# Estimates from a network trained on simulations for known or invented materials (not simulated directly)

When C2 Mg1 Te6 V1 (space group No. 148) is calculated with ML-r2SCAN+U and HSE06, the static k value is 15.6.

We ran ML-r²SCAN on K2Ba2Ca2Si8O21 (space group P-1) and found that its ΔEf is -3.12 eV per atom.

When La4Ir2Ag5 (space group P2/m) is calculated with ML-r²SCAN, the bare plasma frequency ωpl is 3.03 eV.

We ran ML-r²SCAN on B2 Co2 Ru5 Ti1 Y2 Zn2 (space group No. 127) and found that its bare plasma frequency ωpl is 2.72 eV.